{"formula": "FrGa(SO4)2", "sg": "P-3, trigonal", "xc": "ML-DFT-r2SCAN", "ε∞": 2.54}